yttrium rhodium germanide (YRhGe$_{3}$) [P2/m] was studied in ML-r2SCAN, where its resistivity at 300 K equals 42.1 μΩ cm.
yttrium cobalt boride (YCo$_{3}$B$_{2}$) [P6/mmm] was studied in ML-r2SCAN, where its resistivity at 300 K equals 18.0 μΩ cm.
C3 Ge3 Sc8 Si3 Y4 [Cmcm] was studied in ML-PBEsol, where its resistivity at 300 K equals 114 μΩ cm.
Within ML-r2SCAN, Al4 C3 Si1 Ta4 [Pmma] is found to have a resistivity at 300 K of 30.2 μΩ cm.
Within ML-r2SCAN, intermetallic YScMgIn [F-43m] is found to have a resistivity at 300 K of 36.7 μΩ cm.
Ba2NbH4 [I4/mmm] was studied in ML-PBEsol + SOC, where its resistivity at 300 K equals 50 μΩ cm.
Within ML-r2SCAN, aluminum ruthenium carbide (AlRu$_{3}$C) [Pm-3m] is found to have a resistivity at 300 K of 24.7 μΩ cm.
Within ML-PBEsol, NiIrSb [P4/nmm] is found to have a resistivity at 300 K of 19.0 μΩ cm.
Within ML-r2SCAN, Al18Fe2Pd9Ru [P63/mmc] is found to have a resistivity at 300 K of 26.9 μΩ cm.
Within ML-PBEsol + SOC, intermetallic Eu$_{2}$ScPt$_{2}$ [Immm] is found to have a resistivity at 300 K of 42.5 μΩ cm.
Within ML-PBEsol + SOC, yttrium iron rhodium silicide (Y$_{3}$Fe$_{4}$Rh$_{2}$Si$_{6}$) [I4/mmm] is found to have a resistivity at 300 K of 49 μΩ cm.
yttrium germanide (YGe$_{2}$) [R3] was studied in ML-r2SCAN, where its resistivity at 300 K equals 85 μΩ cm.
nickel zinc silicide (Ni$_{5}$Zn$_{4}$Si$_{2}$) [P-4m2] was studied in ML-r2SCAN, where its resistivity at 300 K equals 13.6 μΩ cm.
intermetallic Ba$_{8}$Ag$_{2}$Au [C2/m] was studied in ML-r2SCAN, where its resistivity at 300 K equals 109 μΩ cm.
gold calcium aluminum germanide (AuCaAl$_{2}$Ge$_{2}$) [P-3m1] was studied in ML-r2SCAN, where its resistivity at 300 K equals 26.2 μΩ cm.
W3Te4 [P3m1] was studied in ML-PBEsol + SOC, where its resistivity at 300 K equals 140 μΩ cm.